A fitted model's guesses for known or invented materials (not simulated directly)

With ML-r2SCAN+rVV10, we obtain for InSe(0001) [P6₃/mmc] grown on cubic La(100) (remark: this method failed a lab check) an interface separation energy of 2.24 J/m^2.

Calculations on Fm-3m CdF2(110) on Pnma ThSe2(100) with ML-r2SCAN+rVV10 (remark: this method failed a lab check) yield an interface separation energy of 0.89 J/m^2.

Calculations on Mo₂N(001) grown on Pd₃P₂S₈(0001) with ML-r2SCAN+rVV10 (remark: this method failed a lab check) yield an interface separation energy of 1.61 J/m^2.

Calculations on Cu₂CdSnS₄(001) grown on cubic La(100), fit 2 with ML-r2SCAN+rVV10 (remark: this method failed a lab check) yield an interface separation energy of 3.31 J/m^2.